Surrogate-model predictions

Q: What does surrogate r2SCAN+rVV10 give for a Ho(0001)/LaMg₃(111) junction?
A: The interface separation energy is 2.2 J/m^2.